At the ML-r²SCAN level, Tl<sub>2</sub>HgSe<sub>3</sub>S [No. 12] shows an ion-clamped dielectric constant (r²SCAN) of 10.5.
According to ML-r²SCAN+rVV10 with HSE06 band edges, Sn-terminated SrSnO<sub>3</sub> (010) with a Mo (110) overlayer has a Φ<sub>Bn</sub> of 0.22 eV.